Estimates for ideal, clean interfaces

crystal; functional; remark; work of separation [J/m²]
Y2BiO2(103) on a SrS2(112) substrate; ML-predicted r2SCAN+rVV10; this method failed a lab check: work of separation; 1
Ir(111) on a NbC(100) substrate; ML-predicted r2SCAN+rVV10; -; 3.5
hexagonal NbN(10-10) on a TiGa3(001) substrate; ML-predicted r2SCAN+rVV10; -; 2.8
TiIr3(100) on a Mg2Si(110) substrate; ML-predicted r2SCAN+rVV10; this method failed a lab check: work of separation; 3.8